## orthorhombic O<sub>15</sub>Si<sub>2</sub>SnY<sub>6</sub> in Pmna, No. 53, temp. 300 K
ML-r2SCAN results
anharmonic linewidth/frequency (heat-capacity-weighted, %): 2.28

## monoclinic Ba<sub>5</sub>MnP<sub>4</sub> in Cm, No. 8, temp. 300 K
ML-r2SCAN results
anharmonic linewidth/frequency (heat-capacity-weighted, %): 2.98

## orthorhombic OSSrZn in Cmc2<sub>1</sub>, No. 36, temp. 300 K
ML-r2SCAN results
anharmonic linewidth/frequency (heat-capacity-weighted, %): 1.87

## triclinic Li<sub>7</sub>N<sub>16</sub>Sr<sub>6</sub>Ta<sub>3</sub>VY<sub>3</sub> in P-1, No. 2, temp. 300 K
ML-r2SCAN results
anharmonic linewidth/frequency (heat-capacity-weighted, %): 2.64

## monoclinic O<sub>8</sub>Pb<sub>2</sub>ReSb in P2<sub>1</sub>/c, No. 14, temp. 300 K
ML-r2SCAN results
anharmonic linewidth/frequency (heat-capacity-weighted, %): 3.36

## orthorhombic Ba<sub>2</sub>F<sub>7</sub>In in P2<sub>1</sub>2<sub>1</sub>2<sub>1</sub>, No. 19, temp. 300 K
ML-r2SCAN results
anharmonic linewidth/frequency (heat-capacity-weighted, %): 5.16

## Y3TmO6 in P-1, at 300 K
ML-r2SCAN results
anharmonic linewidth/frequency (heat-capacity-weighted, %): 1.59

## hexagonal Cd<sub>12</sub>CuNi<sub>3</sub>O<sub>36</sub>Sb<sub>8</sub> in P6<sub>3</sub>/mmc, No. 194, temp. 300 K
ML-r2SCAN+U results
anharmonic linewidth/frequency (heat-capacity-weighted, %): 2.54

## monoclinic BiS<sub>3</sub>Sc in P2<sub>1</sub>/m, No. 11, temp. 300 K
ML-r2SCAN+rVV10 results
anharmonic linewidth/frequency (heat-capacity-weighted, %): 2.45

## tetragonal Al<sub>4</sub>Bi<sub>2</sub>O<sub>15</sub>SnTiZn<sub>2</sub> in P4/m, No. 83, temp. 300 K
ML-r2SCAN results
anharmonic linewidth/frequency (heat-capacity-weighted, %): 2.17

## trigonal C<sub>2</sub>MgO<sub>6</sub>Sr in P321, No. 150, temp. 300 K
ML-r2SCAN results
anharmonic linewidth/frequency (heat-capacity-weighted, %): 3.74

## SrPt3Pb2S6 in P-1, at 300 K
ML-r2SCAN results
anharmonic linewidth/frequency (heat-capacity-weighted, %): 3.13